| crystal | symmetry | case | functional | remark | result |
|---|---|---|---|---|---|
| Pm-3n V3Sn(110)/I4/mcm Cr5B3(101) stack | - | - | ML-r2SCAN+rVV10 | this method failed a lab check | work of separation per unit area 6.36 J/m^2 |
| Sr2VO3 | Immm | - | ML-r2SCAN+U | without LO-TO splitting | highest phonon wavenumber at q = 0 (without LO–TO splitting) 473 cm^-1 |
| Ta8Al11 | Cmcm | (010) surface plane | ML-r²SCAN | - | work function 4.35 eV |
| Ta2As | Pnnm | (001) surface plane | ML-RPBE | - | RPBE-calculated adsorption energy E_ads for OH -1.63 eV |
| Ti2N | R-3m | - | ML-r²SCAN | - | bulk resistivity at room temperature 37.3 μΩ-cm |
| Al0.375Ga0.625As0.8125Sb0.1875–In0.1875Ga0.8125Sb heterointerface (substrate: GaSb(001)) | - | - | ML-HSE06+SOC | this method failed a lab check | conduction band lineup (In0.1875Ga0.8125Sb measured from Al0.375Ga0.625As0.8125Sb0.1875) 0.27 eV |
| Ba2O(SeO4) | I4/mcm | (112) surface plane | ML-r²SCAN | - | E_vac − E_VBM 4.04 eV |
| CaPd6In4 | P-6m2 | neutral vacancy on the calcium sublattice, Ca-rich conditions | ML-r²SCAN | - | energy of formation 3.24 eV |
| film of Gd3Si5 on β-Ga2O3(100) | - | - | ML-r²SCAN | - | energy per unit interface area -2.90 J/m^2 |
| Rb3ScAs3Br3F12 | P2 | vacancy on the fluorine sublattice | ML-r2SCAN with HSE06 band edges | further charges may be stable | E(0/-1) - E_VBM 3.04 eV |
| Dy2Tm3Al30 | P4/n | (100) surface plane | an ML model of the study of adsorption in HSE06 (starting from r2SCAN's structures) | - | energy of adsorption of OH from the Heyd–Scuseria–Ernzerhof (HSE06) functional -1.54 eV |
| CaLuAl4Fe2 | Pm | - | ML-r²SCAN | - | E_f -0.24 eV/atom |
| Hg30FeCrO32 | Pmmm | V_Hg migration, ion charge: 2, path: the easiest | ML-r2SCAN+U on a learned potential's paths | - | migration energy barrier 0.82 eV |
| film of Y2In on GaAs(110) | - | - | ML-r²SCAN | - | energy per unit interface area -1.63 J/m^2 |
| Ba(110) on MgF2(100) (rutile structure) | - | - | ML-r2SCAN+rVV10 with HSE06 band edges | - | n-SBH 1.09 eV |
| Ag2BaSiSe4 | I-4 | - | ML-GW (G0W0@r2SCAN) | - | predicted bandgap 1.98 eV |